Estimates, from a fitted model

# ML-estimated band gap [eV]; ML-estimated Debye temperature [K]; ML-estimated average volume per atom [Å³ per atom]; ML-estimated modulus of elasticity [GPa]; ML-estimated heat of formation [eV/atom]
K2Gd2Sb2Te9 | 0.62, 151, 34.3, 31, -0.9
Ga0.2In0.8Te | 0.42, 167, 30.4, 39, -0.38
YbMgCoTe4 | 0.42, 178, 27.7, 49, -0.8
Ba2MgCr0.08Mo0.92O6 | 2.50, 466, 13.14, 200, -2.9
K2.7Rb0.3NaGe3Se8 | 2.27, 167, 29.6, 24, -0.8
Cs2PdBr4Cl2 | 1.61, 124, 32.3, 16, -1.2
KGaSnS4 | 2.81, 206, 27.1, 28, -0.9
MgBiBS4 | 2.05, 248, 21.1, 47, -0.75
Pr0.8Eu0.2H3O3 | 4.53, 356, 9.65, 68, -2.1
K2HfI6 | 2.59, 112, 41.1, 16, -1.4
Cs2SnI4.67Cl1.33 | 1.57, 102, 41.6, 13, -1.2
TmMn0.06Co0.94O3 | 1.39, 461, 10.18, 250, -2.7
La4Si3S6O6 | 4.22, 337, 18.30, 100, -2.7
FeCu2O3 | 1.37, 367, 10.86, 110, -1.1
Ca0.05Zn0.95O | 3.27, 411, 12.26, 110, -1.9
La0.08Pr0.92FeO3 | 2.08, 472, 12.06, 210, -2.8